Estimated by a model fitted to DFT

Formula & Space group & System & Method & Remark & Result \\
\hline
m-ZrO2 & - & Li on Zr's site next to Sc on Zr's site & ML-predicted HSE06 & - & complex binding energy for total charge -4 -0.44 eV \\
monoclinic Ga2O3 & - & La replacing a Ga atom beside Cd in place of one Ga atom & ML-predicted HSE06 & - & energy gain upon Cd_Ga(-1) + La_Ga(0) → Cd_Ga–La_Ga(-1) 0.06 eV \\
alpha-Al2O3 & R-3c & Li-on-Al substitution paired with C occupying one O site at nearest-neighbour distance & estimated HSE06 & - & binding energy (positive if they attract) (between neutral defects) 5.65 eV \\
h-BN & P63/mmc & extra, interstitial C atom beside F substituting for N & ML-HSE06 & shallow levels aren't counted & -1/-2 thermodynamic level (from VBM) 5.51 eV \\
zinc-blende SiGe & F-43m & one Bi atom in place of a host Ge atom directly beside the As-on-Si substitution, an ordered alloy & ML-HSE06 & - & stabilization energy of the pair in As_Si(+1) + Bi_Ge(+1) + 2 e⁻ → As_Si–Bi_Ge(0) 0.37 eV \\
monoclinic HfO2 & - & single O vacancy with one Li atom in an interstitial position as its nearest neighbour & surrogate HSE06 & - & pair binding energy for a Fermi level at the conduction band's bottom 1.19 eV \\
2H-WSe2 & P63/mmc & nearest-neighbor pair of Re substituting for W and N at a Se site & surrogate HSE06 & - & neutral complex dissociation energy 1.16 eV \\
rutile GeO2 & P42/mnm & first-neighbour pair formed by a single Ga atom replacing Ge and interstitial Co & ML-HSE06 & - & neutral-state association energy 4.1 eV \\
rutile (TiO2) & - & nearest-neighbour pair of Be at a site normally held by Ti and a vacant Ti site & ML-predicted HSE06 & - & reaction energy gain for Be_Ti(0) + v_Ti(0) → Be_Ti–v_Ti(0) 0.87 eV \\
4H-SiC & - & vacant C site in the first coordination shell of Ge occupying one C site & estimated HSE06 & - & binding energy (positive if they attract) (between neutral defects) 1.24 eV \\
2H-AlN & - & Ca on Al's site next to interstitial Cr & surrogate HSE06 & - & binding energy of the +1 complex 1.6 eV \\
fluorite CaF2 & - & niobium substituting for calcium next to a vacancy on the calcium site & ML-HSE06 & - & neutral binding energy 9.71 eV \\